Estimates, from a fitted model

ML-estimated shear modulus [gigapascals]:
Rb9Cd4Cl17 = 8.1
BaSm2Mn3Al2Te10 = 18.6
CrAg3 (Pm-3m) = 33.5
Mn2SnC = 56
C0.98Al0.02 = 280
HoAu12 = 29.8
AlMoC = 116
FeW = 116